Au3Ca on amorphous Al2O3 / ML-r²SCAN (remark: a learned potential made the glass) / unrelaxed work of separation: 1.5 J m⁻²
In₂O₃-Al₂O₃-SnO₂-GeO₂ glass (molar ratio 44.7:17.9:21.1:16.3) / ML-r2SCAN+rVV10 (remark: a learned potential made the glass) / ΔE_f: -2.1 eV per atom
La₂O₃-SiO₂-Al₂O₃ glass (molar ratio 53.2:38.7:8.1) / ML-r2SCAN+rVV10 (remark: a learned potential made the glass) / elastic modulus: 81 GPa
Au₅Sn/ZnS (001) Schottky contact / ML-r2SCAN with HSE06 band edges (remark: this method failed a lab check) / electron Schottky barrier: 1.6 eV
SiO₂-Al₂O₃-Y₂O₃ glass (molar ratio 79.5:13.3:7.2) / an ML model of a learned potential / mass density: 2.6 g/cm3
orthorhombic Mg₂PtO₄ (space group No. 55) / ML-HSE06 / optical dielectric constant: 4.4
orthorhombic Cs₂RbC₃N₃O₃ (space group No. 46), Cs monovacancy / an ML model of the study of a defect (r2SCAN, against HSE06's band edges, with one trapped carrier's self-interaction removed) (remark: further charges may be stable) / E_form (mid-gap Fermi level, growth conditions favoring the defect): 0.5 eV
triclinic Mg₃SiSn₂B₆N₁₂ (space group No. 2), Mg diffusing interstitially, ion charge: 2, path: the easiest / ML-r2SCAN on a learned potential's paths / barrier height for migration: 1.0 eV
Ge₅₉Se₂₈Te₁₃ glass / ML-r2SCAN+rVV10 (remark: a learned potential made the glass) / mass density: 5.1 g/cm3
tetragonal Sc₂Cu₆P₉RuAu₃ (space group No. 81) / ML-r2SCAN+rVV10 / rigidity modulus: 37 GPa
rhombohedral ordered Bi₂Te₂.₅Se₀.₅ (space group No. 166), (011̄8) surface plane, from the bulk band edges / ML-HSE06 / IP: 5.0 eV
Al₀.₇Si₀.₁₆B₀.₁₄O₁.₀₉N₀.₃₃ glass / ML-r2SCAN+rVV10 (remark: a learned potential made the glass) / mass density: 2.9 g/cm3